These calculated values have been blurred a little, so none is exact.

In this work, the (0/-1) CTL above the VBM for F on C's site next to Sc on Si's site in 4H-SiC (P63mc) at the approximate HSE06 hybrid DFT level is about 3.00 eV.
For C on N's site next to C on Si's site in beta-Si3N4 (P63/m), approximate PBE0 gives the (+2/+1) CTL above the VBM as 1.04 eV.
Evaluating the (+3/+1) CTL above the VBM for a C–Ti defect pair (CO–TiGa) in β-gallium(III) oxide (C2/m, No. 12) with approximate PBE0 gives about 2.06 eV.
Approximate HSE06 hybrid DFT | Nb replacing Hf (NbHf) in baddeleyite-type hafnia | (+1/0) CTL above the VBM | 3.89 eV
Density functional theory with approximate HSE06 hybrid DFT puts the (+1/0) CTL above the VBM for a Ca–S defect pair (CaGa–SN) in wurtzite gallium nitride at 0.1 eV.
The approximate HSE06 hybrid DFT prediction for the (+2/+1) CTL above the VBM of a Cl–Cl defect pair (ClO–ClO) in copper(I) oxide (Pn-3m, No. 224) is about -0.26 eV.
Density functional theory with approximate r2SCAN meta-GGA puts the (0/-1) CTL above the VBM for an Al vacancy defect (VAl) in alpha-aluminum oxide (R-3c, No. 167) (remark: v_Al can rearrange into a lower defect) at about 1.1 eV.
[approximate HSE06 hybrid DFT] The (0/-1) CTL above the VBM for Hf on Ga's site next to Li on Ga's site in beta-Ga2O3 (C2/m) is 1.3 eV.
Approximate HSE06 hybrid DFT predicts the (+6/+4) CTL above the VBM for N on O's site next to Sr on La's site in hexagonal La2O3 (P-3m1) (remark: N_O–Sr_La(+6) may not be converged; the host may rearrange around N_O–Sr_La(+4); N_O–Sr_La(+4) may not be converged) to be -0.19 eV.
Approximate r2SCAN meta-GGA (0/-1) CTL above the VBM for Y on Al's site next to a vacancy of Al in α-Al2O3 (R-3c) (remark: Y_Al–v_Al can rearrange into a lower defect): 0.68 eV.
